Estimates, from a fitted model

For each compound: ML-estimated volume per atom [Å³]; ML-estimated enthalpy of formation [eV per atom]; ML-estimated thermal conductivity κ [W/(m K)]; ML-estimated volume modulus [gigapascals]; ML-estimated Debye temperature Θ_D [K]
P7H7SeO, 15.73, -0.16, 1.9, 11.8, 247
Zn16Mg6Si7, 16.80, -0.10, 26, 72, 363
B3AsSe3, 17.97, -0.20, 11, 40.8, 320
Pr3AlSe3O3 (P-1), 19.86, -2.89, 1.8, 87, 294
Cu2NaSe2, 19.55, -0.55, 5.3, 45.9, 218
Ru4NdCu3S12, 16.67, -0.71, 2.6, 118, 335
Hg3Sn6Zn4GeAs14, 25.7, -0.14, 2.2, 63, 244
Na3B4GaSe9, 23.6, -0.62, 1.4, 19.8, 185